{"compound": "C", "space_group": "R-3m", "system": "isolated Al impurity", "method": "ML-r²SCAN+rVV10", "heat of solution ΔH_sol from the pure element [eV]": 5.92}
{"compound": "K1 Mg5 Se8", "space_group": "Cm", "method": "ML-DFT-r2SCAN", "remark": "without LO-TO splitting", "highest-frequency Γ mode without LO–TO splitting [cm⁻¹]": 311}
{"compound": "Na2 O1", "space_group": "Fm-3m", "system": "neutral sodium vacancy defect (VNa), Na-rich regime", "method": "ML-DFT-r2SCAN", "E_form [eV]": 2.53}
{"compound": "interface between Mg3Al and a-HfSiO4", "method": "ML-DFT-r2SCAN", "remark": "a learned potential made the glass; this method failed a lab check", "eWF [eV]": 3.66}
{"compound": "film of Mg2Er on Ge(100)", "method": "ML-r²SCAN with HSE06 band edges", "remark": "this method failed a lab check; 4f levels left out", "electron barrier height [eV]": 0.26}
{"compound": "As3 Ge2 Mg2 N1", "space_group": "C2", "system": "(001) surface, from the bulk band edges", "method": "ML-DFT-r2SCAN", "ionization energy [eV]": 4.50}
{"compound": "Ba3Sc2V2O12", "space_group": "P-42m", "system": "(101) surface", "method": "ML-DFT-r2SCAN", "E_surf [J/m2]": 0.78}
{"compound": "Cr2 Ga5 La2", "space_group": "R-3m", "method": "ML-DFT-r2SCAN", "estimated band gap [eV]": 0.00}
{"compound": "K2S3", "space_group": "Cmc21", "system": "K migration by the vacancy mechanism, charge: 1, path: the easiest", "method": "ML-r²SCAN+rVV10 on a learned potential's paths", "barrier height for migration [eV]": 0.35}
{"compound": "BiGaO3", "space_group": "R3c", "system": "neutral O vacancy, O-rich", "method": "ML-r²SCAN+U", "E_form [eV]": 4.52}
{"compound": "Ga2 Li1 Na1 Te4", "space_group": "R-3m", "method": "ML-r²SCAN+rVV10", "shear modulus of elasticity [GPa]": 17.3}
{"compound": "Ga1 Mn4 O11 Ta1 V1", "space_group": "Cm", "method": "ML-r²SCAN+U, with HSE06's ε∞", "static εr": 19.0}
{"compound": "amorphous SiO2/HfO2 with an oxide layer of 75% Ac and 25% Sc", "method": "ML-DFT-r2SCAN", "remark": "a learned potential made the glass; this method failed a lab check; the HfO2 is largely crystalline", "Vth change [V]": -0.518}
{"compound": "Cu1 F6 Te1", "space_group": "P-1", "method": "ML-r²SCAN+U", "hole effective mass mh* [m0]": 1.32}
{"compound": "As1 Si1 Te3", "space_group": "R-3", "method": "ML-r²SCAN and r²SCAN+rVV10", "optical permittivity ε_opt": 16.9}
{"compound": "C6H5NO4S", "space_group": "P-1", "method": "ML-r²SCAN+rVV10", "hole effective mass mh* [m0]": 7.5}